1. Th4PtS2 (Cmcm): ML-r2SCAN+rVV10 maximum plasma energy ħω_p 3.59 eV
2. Ba$_{2}$Li$_{3}$Y$_{3}$Te$_{2}$Se$_{6}$ (Cmcm): ML-r2SCAN+rVV10 and r2SCAN frequency of the highest polar LO mode 396 cm^-1
3. NiAlO(AsO$_{4}$) (P$\bar{1}$): ML-r2SCAN+U shifted to the HSE06 gap ideal solar cell efficiency for a 0.5 μm thick absorber with direct absorption only 0.0 %
4. RaGeS$_{3}$ (001) (P2$_{1}$/c): ML-r²SCAN predicted surface band gap 2.54 eV
5. Sb–Te–Se glass (21 at.% Sb, 30 at.% Te and 49 at.% Se): ML-r2SCAN+rVV10 (remark: a learned potential made the glass) average bond length 2.668 Å
6. Ba2CoGe2O7 (C2/c), (010) surface: ML-r2SCAN+U isotropic surface stress f (tensile positive) 0.11 N/m
7. δ-NbN(100) deposited on trigonal SrSb$_{2}$O$_{6}$(10$\bar{1}$2): ML-r2SCAN+rVV10 interface dipole potential step ΔV -1.41 eV
8. GeOTe (P$\bar{4}$): ML-r2SCAN+rVV10 ρ 4.97 g/cm3